Estimated by a model fitted to DFT

Calculations on P63/mmc V2AlC(0001) on Pnma Co2Si(001) with surrogate r2SCAN+rVV10 yield a work of separation per unit area of 5.27 J/m2.
With surrogate r2SCAN+rVV10, we obtain for Zr(0001) on SrVO3(110) (cubic perovskite structure) (remark: this method has passed no lab check, and failed one on pairs that react) an interface separation energy of 3.1 J/m2.
With surrogate r2SCAN+rVV10, we obtain for the Cu(110)/ThRh3(100) interface a work of separation per unit area of 3.75 J/m2.
Calculations on I4/m Hf5Te4(110) on I41/amd YSi2(101) with surrogate r2SCAN+rVV10 yield a work of separation per unit area of 1.45 J/m2.
With surrogate r2SCAN+rVV10, we obtain for the ScS(100)/HfSi2(021) interface a work of separation per unit area of 1.3 J/m2.
With surrogate r2SCAN+rVV10, we obtain for the RhTe(10-11)/CdSiAs2(110) interface (remark: this method failed a lab check: work of separation) a work of separation per unit area of 1.25 J/m2.
Calculations on the HgCdTe2(100) [zincblende (110)]/KPrO2(0001) interface with surrogate r2SCAN+rVV10 yield a work of separation per unit area of 0.45 J/m2.
Calculations on the As2S3(010)/Na2Te(110) interface with surrogate r2SCAN+rVV10 yield a work of separation per unit area of 0.29 J/m2.
Calculations on the PtAl(111)/ScVO4(100) interface with surrogate r2SCAN+rVV10 (remark: this method failed a lab check: work of separation) yield a work of separation per unit area of 1.15 J/m2.
With surrogate r2SCAN+rVV10, we obtain for the Hf5Te4(110)/PdHg(101) interface a work of separation per unit area of 1.43 J/m2.
With surrogate r2SCAN+rVV10, we obtain for P4/mmm CoPt(100) on P4/mbm Mo3B2(110) a work of separation per unit area of 5.03 J/m2.
Calculations on the V3B4(001)/Rh(111) interface with surrogate r2SCAN+rVV10 yield a work of separation per unit area of 5.47 J/m2.
Calculations on the Pb(100)/RuGe(110) interface with surrogate r2SCAN+rVV10 (remark: this method failed a lab check: work of separation) yield a work of separation per unit area of 1.62 J/m2.
Calculations on Pm-3m SrHg(110) on P42/mnm MgF2(100) with surrogate r2SCAN+rVV10 (remark: this method failed a lab check: work of separation) yield a work of separation per unit area of 0.52 J/m2.
Calculations on the TaNi3(100)/CaTi2O4(010) interface with surrogate r2SCAN+rVV10 yield a work of separation per unit area of 2.56 J/m2.
Calculations on Pnma TiB(001) on P63/mmc Ti(10-10) with surrogate r2SCAN+rVV10 yield a work of separation per unit area of 5.72 J/m2.